Surrogate-model predictions for possibly hypothetical materials (not first-principles results):

When the (001) surface of IrGeSi in Cmcm is calculated with an ML model of the study of adsorption in HSE06 (starting from r2SCAN's structures), the HSE06 adsorption energy of O is 0.19 eV.
We ran ML-HSE06 hybrid DFT on Ba2SbO2SI in P21/m and found that its estimated E_g is 3.61 eV.
When BaPt4GaSi2 in P4/mmm is calculated with ML-r2SCAN meta-GGA, the Drude plasma frequency is 4.97 eV.
We ran an ML model of the study of adsorption in HSE06 (starting from r2SCAN's structures) on the (001) surface of Hf2TiS6 in C2/m and found that its E_ads of CO (HSE06) is -0.31 eV.
We ran ML-r2SCAN+rVV10 on Fm-3m NdSe(100) on R-3m Bi(01-12) (remark: this method failed a lab check) and found that its ideal work of separation (W_sep) is 0.95 J/m^2.
We ran ML-r2SCAN meta-GGA on the (01-15) facet of Ir2AgSn4 in R-3m and found that its work function φ is 4.41 eV.
We ran ML-DD-r2SCANH with spin-orbit coupling on MgAs2Se4 in C2/m and found that its estimated E_g is 1.24 eV.
We ran ML-r2SCAN+rVV10 with HSE06 band edges on 1L SnSe2/ZrC(100) (remark: this method failed a lab check) and found that its n-type SBH is 0.02 eV.
When Ca3Sc4CoO10 in I4/mmm is calculated with ML-HSE06 hybrid DFT, the estimated E_g is 3.84 eV.
We ran ML-r2SCAN+rVV10 on BaInSb in R-3m and found that its Drude plasma frequency is 0.80 eV.
We ran ML-r2SCAN meta-GGA on NaAg3 in R32 and found that its incompressibility is 56 GPa.
When the (01-18) facet of Ta3Al2C2 in R-3m is calculated with ML-r2SCAN meta-GGA, the r²SCAN adsorption energy of S is -2.79 eV.